Neural-network predictions for known or invented materials (not simulated directly):

With ML-r2SCAN+rVV10, we obtain for non-crystalline silicon yttrium oxynitride (Si0.83Y0.17O0.694N0.814) (remark: a learned potential made the glass) a formation energy of -2.03 eV atom⁻¹. Calculations on Mn3O(SeO3)3 (space group C2/m) with ML-r2SCAN+U yield a shear modulus G of 24.2 GPa. With ML-r2SCAN+rVV10, we obtain for ZrRh3 (100) (Pm-3m) grown on NbC (11-20) (P-62m) (remark: this method failed a lab check) an interfacial work of separation of 4.52 J/m². Calculations on the As1 O5 V1(101) surface (space group Pnma, orthorhombic) (from the bulk band edges) with ML-r2SCAN+U yield an ionization energy of 8.56 eV.